Calculated results with some random noise added

ferroelectric orthorhombic HfO₂, N substitutional on O paired with a Sc substitutional on Hf | approximate DFT-HSE06 | binding energy (positive if they attract) (N_O(+4) + Sc_Hf(-1) → N_O–Sc_Hf(+3)) 1.74 eV
corundum Al₂O₃ (R3̄c), migration of the Pd interstitial, net charge 0 | approximate DFT-r2SCAN | migration barrier (within the (0 0 1) plane) 1.47 eV
bixbyite Sc₂O₃, Al substitutional on Sc paired with a Sc vacancy defect | approximate DFT-HSE06 | binding energy (positive if they attract) (Al_Sc(0) + v_Sc(-3) → Al_Sc–v_Sc(-3)) -0.62 eV
4H-SiC (P63mc), P on Si's site next to S on C's site | approximate DFT-HSE06 | transition level above valence band (+2/+1) 1.31 eV
wurtzite ZnO (P6₃mc), Ag substitutional on Zn paired with a Si substitutional on Zn | approximate DFT-HSE06 | transition level above valence band (+2/+1) 0.43 eV
m-ZrO₂, Hf substitutional on Zr paired with a Si substitutional on Zr | approximate DFT-HSE06 | transition level above valence band (0/-1) 4.21 eV
rhombohedral perovskite LaAlO₃, F substitutional on O paired with a Si substitutional on Al | approximate DFT-HSE06 | binding energy (positive if they attract) (Fermi level at mid-gap) -0.46 eV
wurtzite AlN (P6₃mc), migration of the Ta interstitial, doubly positive, unpaired electrons: 1 | approximate DFT-r2SCAN | migration barrier (within the (0 0 1) plane) 2.18 eV
zinc-blende GaAs, Si substitutional on Ga paired with a Ga vacancy defect | approximate DFT-HSE06 | transition level above valence band (0/-1) 0.55 eV
diamond cubic Si (Fd-3m), Sb on Si's site next to Se on Si's site | approximate DFT-HSE06 | binding energy (positive if they attract) (Fermi level at the conduction band's bottom) 0.91 eV
BN (F-43m), C migration by the vacancy mechanism, zinc-blende, on N's site, paired with a vacancy of N, charge 0 | approximate DFT-r2SCAN | migration barrier (in all three dimensions) 7.22 eV
α-quartz SiO₂, C substitutional on Si paired with F in an interstitial position | approximate DFT-HSE06 (remark: C_Si–F_i(0) can rearrange into a lower defect; C_Si–F_i can rearrange into a lower defect) | transition level above valence band (0/-2) 6.02 eV
wurtzite GaN (P6₃mc), P substitutional on N paired with a N vacancy defect | approximate DFT-HSE06 | transition level above valence band (0/-1) 3.32 eV
rutile TiO₂ (P4₂/mnm), Al substitutional on Ti paired with an O vacancy defect | approximate DFT-HSE06 (remark: sensitive to the host's soft mode) | binding energy (positive if they attract) (Al_Ti(-1) + v_O(+1) → Al_Ti–v_O(0)) 0.12 eV
β-Ga₂O₃ (C2/m), migration of the C interstitial, net charge 0 | approximate DFT-r2SCAN | migration barrier (along [0 1 0]) 1.78 eV
MgO (Fm3̄m), B substitutional on Mg paired with a Sc substitutional on Mg | approximate DFT-HSE06 (remark: B_Mg–Sc_Mg(-2) has rearranged away from the named sites; some electrons of B_Mg(-2) may be the host's own) | binding energy (positive if they attract) (B_Mg(-2) + Sc_Mg(0) → B_Mg–Sc_Mg(-2)) 1.27 eV